# Approximate values from a learned model for materials that may not exist

We ran ML-r2SCAN+rVV10 on Tl₅O₂Br [No. 140] and found that its hole mass (in the ab plane) is 0.57 m_e. When CsPb₂TlF₆ [No. 146] is calculated with ML-r2SCAN+rVV10, the hole mass (in the ab plane) is 1.48 m_e. When LaMg₄Ru₂H₁₃ [No. 194] is calculated with ML-r2SCAN, the hole mass (in the ab plane) is 4.1 m_e. When LaBi₂ScO₆ [No. 146] is calculated with ML-r2SCAN, the hole mass (in the ab plane) is 4.3 m_e. When K₃NaAm₂O₉ [No. 164] is calculated with ML-r2SCAN, the hole mass (in the ab plane) is 5.8 m_e. We ran ML-r2SCAN on MgP₂ [No. 96] and found that its hole mass (in the ab plane) is 1.87 m_e. When Cs₃Ag₃MgBr₈ [No. 166] is calculated with ML-r2SCAN+rVV10, the hole mass (in the ab plane) is 2.75 m_e. When InScTe3 [P-31m] is calculated with ML-r2SCAN+rVV10, the hole mass (in the ab plane) is 0.51 m_e. We ran ML-r2SCAN on Ca₃GaN₃ [No. 123] and found that its hole mass (in the ab plane) is 0.75 m_e. When Ca₃La₄O₉ [No. 146] is calculated with ML-r2SCAN, the hole mass (in the ab plane) is 4.0 m_e. We ran ML-r2SCAN+U on Ba₃Bi₂O₆ [No. 139] and found that its hole mass (in the ab plane) is 0.195 m_e. When Cs₃Ca₂I₂Cl₅ [No. 139] is calculated with ML-r2SCAN+rVV10, the hole mass (in the ab plane) is 3.06 m_e. When CsK₂LaBr₆ [No. 146] is calculated with ML-r2SCAN+rVV10, the hole mass (in the ab plane) is 18.9 m_e. We ran ML-r2SCAN on Fr₃(B₁₂H₁₂)Cl [No. 166] and found that its hole mass (in the ab plane) is 3.3 m_e. We ran ML-r2SCAN on K3Ta3Si2O13 [P-62m] and found that its hole mass (in the ab plane) is 16.4 m_e. We ran ML-r2SCAN on K₃NpAl₂H₁₂ [No. 194] and found that its hole mass (in the ab plane) is 12.3 m_e.